At the ML model of a learned potential level, amorphous Al0.73Ge0.21Ta0.06O1.66 shows a density of 3.57 g/cm³.
At the ML model of a learned potential level, amorphous Mg0.75La0.13Y0.07Sc0.05O1.12 shows a density of 3.86 g/cm³.
At the ML model of a learned potential level, amorphous Al55Y30Si10Ti5 oxide shows a density of 3.65 g/cm³.
At the ML model of a learned potential level, amorphous Ge46As17Si37 shows a density of 4.36 g/cm³.
According to an ML model of a learned potential, amorphous Se0.61Ge0.24Si0.15 has a density of 3.86 g/cm³.
At the ML model of a learned potential level, amorphous S59Ta34Ti7 oxide shows a density of 4.24 g/cm³.
According to an ML model of a learned potential, amorphous Se0.53Ge0.38Sb0.09 has a density of 4.72 g/cm³.
At the ML model of a learned potential level, amorphous Ga0.84Si0.09As0.07 shows a density of 4.66 g/cm³.
According to an ML model of a learned potential, amorphous La63Si37 oxynitride with 5% N has a density of 5.15 g/cm³.
At the ML model of a learned potential level, amorphous silicon aluminum oxynitride (Si0.84Al0.16O1.646N0.183) shows a density of 2.36 g/cm³.
At the ML model of a learned potential level, amorphous Sc0.44Al0.29Y0.2Si0.07O1.53 shows a density of 3.83 g/cm³.
At the ML model of a learned potential level, amorphous Y39Si30Ta23Sc8 oxide shows a density of 5.03 g/cm³.
At the ML model of a learned potential level, amorphous Ga-S (50 at.% S, balance Ga) shows a density of 3.64 g/cm³.
According to an ML model of a learned potential, amorphous Al56Ge44 oxynitride with 35% N has a density of 3.51 g/cm³.
According to an ML model of a learned potential, amorphous Se0.45Ge0.24Sb0.16S0.15 has a density of 4.35 g/cm³.
At the ML model of a learned potential level, amorphous Al0.46Mg0.24Si0.17La0.13O1.47 shows a density of 3.39 g/cm³.